Estimated by a model fitted to DFT

Formula	Space group	System	Theory	Remark	Result
alpha-Al2O3	R-3c	complex of Na on the Al site and a Mn interstitial	estimated HSE06	-	binding energy (positive if they attract) (Na_Al(-2) + Mn_i(+3) → Na_Al–Mn_i(+1)) 3.3 eV
α-quartz SiO2	-	Cu interstitial and F occupying one O site on neighbouring sites	ML-predicted HSE06	shallow levels aren't counted	(0/-2) level measured from the valence band maximum 7.12 eV